| formula | symmetry | method | heat of formation [eV per atom] |
|---|---|---|---|
| CdV4Gd3O15 | P21/c, #14 | ML-r²SCAN | -2.94 |